Rough figures, taken from calculations and perturbed at random.

For reference, the approximate HSE06 triple donor level (3+/2+) below E_c for an Al–N defect pair (Al_Si–N_O) in zircon (ZrSiO4) (remark: the host may rearrange around Al_Si–N_O(+2)) is about 4.5 eV.
For an In–vacancy defect pair (In_Ga–V_As) in gallium arsenide (GaAs), we find the approximate r2SCAN metastable acceptor level (0/-) above E_v to be about -0.14 eV.
We consider a C–Ta defect pair (C_O–Ta_Hf) in hafnium oxide (HfO2) (Pca2_1), for which the approximate PBE0 metastable acceptor level (0/-) above E_v is 3.49 eV.
Within approximate r2SCAN, the band offset shift (In0.25Ga0.75As − GaAs) for an interstitial hydrogen atom at the interface of In0.25Ga0.75As grown on (001)-oriented GaAs (1.56×10¹⁴/cm²) comes to about -0.02 eV.
Applied to an Al–B defect pair (Al_Si–B_Si) in alpha-quartz silica (remark: the host may rearrange around Al_Si–B_Si(0)), approximate HSE06 gives the E_bind (energy released on pairing) for neutral pair from neutral constituents as 1.4 eV.
With exchange and correlation described by approximate HSE06, the E_bind (energy released on pairing) for Fermi level at the valence band maximum for a S–Si defect pair (S_As–Si_Ga) in CuAu-I ordered In0.5Ga0.5As (ordered alloy structure) is about -0.62 eV.
We report the approximate r2SCAN+rVV10 with HSE06 band edges conduction-band offset (BaCu2O2 minus CeO2) for a tetragonal BaCu2O2 (112)/cubic CeO2 (111) heterostructure as about 0.8 eV.
The W_sep that approximate r2SCAN+rVV10 assigns to tetragonal Ag2BaGeS4 (001) with a cubic PbSe (100) overlayer is about 0.07 J m⁻².
Here the E_bind (energy released on pairing) for Fermi level at the conduction band minimum for an O–vacancy defect pair (O_F–V_Ca) in cubic calcium fluoride (remark: O_F–v_Ca(-3) may not be converged; O_F–v_Ca can rearrange into a lower defect) is given by approximate HSE06 as about -1.81 eV.
With exchange and correlation described by approximate r2SCAN with HSE06 band edges, the p-type Schottky barrier for crystalline Mo3TaN4 deposited on amorphous Al2O3, with 7 interfacial O atoms per nm² (remark: a learned potential made the glass; doubtful) is about 2.31 eV.
The value we adopt for the approximate r2SCAN activation barrier for 3D migration (upper bound) of interstitial C diffusion in β-silicon nitride (P6_3/m, q = -2) is about 2.66 eV.
